a-Si17.6P8.5Na5.3B3.9O64.8
functional: ML-r2SCAN+rVV10
remark: a learned potential made the glass
Young's modulus E: 48.0 GPa

amorphous germanium-arsenic-tellurium-selenium (39 at.% Ge, 23 at.% As, 22 at.% Te and 16 at.% Se)
functional: ML-r2SCAN+rVV10
remark: a learned potential made the glass
Young's modulus E: 30.7 GPa

a-B<sub>2</sub>O<sub>3</sub>–TiO<sub>2</sub> (47.1 mol% B<sub>2</sub>O<sub>3</sub>, 52.9 mol% TiO<sub>2</sub>)
functional: ML-r2SCAN+rVV10
remark: a learned potential made the glass
Young's modulus E: 59 GPa

a-Ti21.2Hf10.3Sr2.7O65.8
functional: ML-r2SCAN+rVV10
remark: a learned potential made the glass
Young's modulus E: 121 GPa

a-Hf31.7Mg4.7O54.7N8.9
functional: ML-r2SCAN+rVV10
remark: a learned potential made the glass
Young's modulus E: 154 GPa

amorphous Fe74Co18B8
functional: ML-DFT (r2SCAN)
remark: a learned potential made the glass; the modulus is about 15% above a fully relaxed glass's
Young's modulus E: 155 GPa

molybdenum-copper metallic glass (82 at.% Mo and 18 at.% Cu)
functional: ML-DFT (r2SCAN)
remark: a learned potential made the glass; the modulus is about 15% above a fully relaxed glass's
Young's modulus E: 158 GPa

amorphous Te56Bi44 oxide
functional: ML-r2SCAN+rVV10
remark: a learned potential made the glass
Young's modulus E: 41.2 GPa